Machine-learned estimates follow: all values approximate what the named method would give, and none is a calculation or measurement. Some random noise has been added.

System: the first-neighbour pair formed by a single Al vacancy and the Br_O substitutional defect in Al2O3 (R-3c) (remark: all defects neutral); functional: ML-HSE06; pairwise binding energy: about 9.16 eV.
The neutral-state binding energy obtained with ML-HSE06 for the H_i defect adjacent to one Cr atom in an interstitial position in WS2 (P63/mmc) is 1.68 eV.
At the ML-HSE06 level, the pair binding energy for one Se atom in place of a host As atom immediately neighbouring Mn at a site normally held by In in InGaAs2 (remark: all defects neutral) is 0.23 eV.
ML-HSE06 binding energy for the Si_N substitutional defect immediately neighbouring the N_i defect in bulk hexagonal BN (remark: all defects neutral): 1.9 eV.
The short answer is that the ML-HSE06 binding energy (separated minus paired, all defects neutral) for SrTiO3 (I4/mcm) containing Fe at an interstitial site and a single Se atom replacing O as nearest neighbours is 0.2 eV.
The neutral-pair binding energy (positive when the pair is more stable than its separate neutral parts) obtained with ML-HSE06 for the product of an extra Zn atom between lattice sites falling into a vacancy left by a missing Zr atom in Hf0.5Zr0.5O2 in hafnia's polar orthorhombic form, with Hf and Zr in alternate (001) planes is 9.2 eV.
Based on ML-HSE06, the complex binding energy (sum of the two neutral formation energies minus that of the neutral pair) for a single Cl adatom as a nearest neighbour of one Si atom in place of a host Mo atom in monolayer MoTe2 is estimated at about 0.80 eV.
Within ML-HSE06, the neutral binding energy (referenced to the two isolated neutral defects, positive if pairing is favoured) for the 1NN complex of one Co atom in an interstitial position with an extra Cr atom between lattice sites in GaSb comes to 2.24 eV.
With the ML-HSE06 functional, the neutral-pair binding energy for B substituting for Mo and the Al adatom in adjacent positions in the monolayer MoS2 lattice works out to about 3.68 eV.
We report the ML-HSE06 binding energy (neutral pair relative to its separate neutral parts, positive if bound) for substitutional Ag on the Ti site adjacent to Si at a site normally held by Ti in anatase TiO2 as about 0.7 eV.
The binding energy (energy released when two neutral defects form a neutral pair) that ML-HSE06 assigns to anatase TiO2 containing substitutional Sc on the Ti site and one H atom in an interstitial position as nearest neighbours is 3.70 eV.
